* Au4La4Li4O9S2Te3 (C2/m), point defect V_Au: ML-r2SCAN with HSE06 band edges (remark: further charges may be stable) (-/0) defect level above the top of the valence band 0.1 eV
* Li2Ni5Ge (P4/mmm): ML-r2SCAN meta-GGA shear modulus 65 GPa
* C19H14N4OS (P-1): ML-HSE06 hybrid DFT estimated E_gap 3.0 eV
* ErS/InP(001) stack: ML-r2SCAN with HSE06 band edges (remark: this method failed a lab check; 4f levels left out) n-type SBH 0.3 eV
* Co5(HAsO4)2(AsO4)2·10H2O (P-1): ML-r2SCAN+U electron effective mass m* 0.6 m_e
* YRh/O-terminated diamond(111) stack: ML-r2SCAN meta-GGA specific interfacial energy -5.8 J/m²
* In0.4375Ga0.5625As0.75P0.25/Al0.5Ga0.5As0.25Sb0.75 heterostructure on In0.25Al0.75As(001): ML-HSE06+SOC (remark: this method failed a lab check) conduction band offset of Al0.5Ga0.5As0.25Sb0.75 with respect to In0.4375Ga0.5625As0.75P0.25 0.6 eV
* Cs2HgPd (P-42m): ML-r2SCAN meta-GGA E_form -0.1 eV atom⁻¹
* PbAg2S2 (I41/amd), (100) surface: ML-r2SCAN meta-GGA ionization potential (IP) 5.1 eV
* Ti5Pt3 (P4/mmm), neutral Pt vacancy, Pt-rich: ML-r2SCAN meta-GGA E_form 2.6 eV
* P64RuV15 (C2), (010) facet: ML-r2SCAN meta-GGA electron work function 5.0 eV
* Ga2GeSe (I41): ML-r2SCAN meta-GGA direction-averaged phonon thermal conductivity of the isotopically pure crystal at 300 K from the Boltzmann transport equation with r2SCAN 9 W/m-K
* PbZr0.25Ti0.75O3/SrSnO3 heterostructure on LaScO3(001): an ML model of a dielectric-dependent hybrid+SOC (remark: this method failed a lab check) conduction band offset of SrSnO3 with respect to PbZr0.25Ti0.75O3 0.2 eV
* crystalline CuRh–HfO2 interface, with 2 O/nm² at the interface: ML-r2SCAN meta-GGA (remark: a learned potential made the glass) unrelaxed W_ad 1.8 J/m²
* Ba2Cs24P4Sb12Sn3 (R-3): ML-r2SCAN meta-GGA E_form -0.7 eV atom⁻¹
* In2IrPtSi2 (R3m): ML-r2SCAN meta-GGA ħω_p 6.2 eV
* UCo4B (P6/mmm), (21-30) surface: ML-r2SCAN meta-GGA electron work function 4.1 eV
* F-43m VFeSb(100) on P42/mnm MnF2(101): ML-r2SCAN+rVV10 (remark: this method failed a lab check) work of separation (WoS) 1.2 J/m²
* BiCu2K4Sb (P21): ML-r2SCAN+rVV10 valence-band hole effective mass 2.7 m_e
* Cs2GeSe2 (P2/m): ML-r2SCAN+rVV10 E_form -1.0 eV atom⁻¹
* Cd4Se3S (Pmn21), Cr on S's site: ML-HSE06 hybrid DFT (remark: further charges may be stable) (-/0) defect level above the top of the valence band 1.5 eV
* P-3m1 MgI2(0001) on R-3c GaF3(01-12): ML-r2SCAN+rVV10 with HSE06 band edges valence band offset of MgI2 with respect to GaF3 5.9 eV
* amorphous Ge62In14Se20Te4: ML-r2SCAN+rVV10 (remark: a learned potential made the glass) per-atom formation energy 0.0 eV atom⁻¹
* K2SnTe3 (C2/m), Sn diffusion via vacancies, ion charge: 1, path: the easiest: ML-HSE06 on a learned potential's paths activation barrier for hopping 0.7 eV
* AgInTe3Zn (Cm), (010) facet: ML-r2SCAN+rVV10 ionization potential (IP) 5.3 eV
* In0.125Ga0.875As0.125Sb0.875/MgSe on InP(110): ML-HSE06+SOC (remark: this method failed a lab check) valence band offset of In0.125Ga0.875As0.125Sb0.875 with respect to MgSe 2.5 eV
* hexagonal MoC(10-10) on orthorhombic RuSb2(101): ML-r2SCAN+rVV10 with HSE06 band edges (remark: this method failed a lab check) n-type SBH 0.2 eV
* MgSiP2 (I-42d), Mg migration by the interstitial mechanism, charge: 2, path: the easiest: ML-r2SCAN on a learned potential's paths activation barrier for hopping 0.3 eV
* Ni3Ta–Al2O3 interface: ML-r2SCAN meta-GGA (remark: a learned potential made the glass; this method failed a lab check) Φ_m,eff 4.2 eV
* amorphous B48P35Hg13Zr4 oxide: ML-r2SCAN+rVV10 (remark: a learned potential made the glass) volumetric mass density 3.1 g/cm3
* B6Cr15Ir8 (Fm-3m), diffusion of interstitial B, path: the easiest: ML-r2SCAN on a learned potential's paths activation barrier for hopping 1.4 eV
* amorphous Ta40As22Se38: ML-r2SCAN with HSE06's shift (remark: a learned potential made the glass; this method failed a lab check) estimated E_g (Tauc) 2.1 eV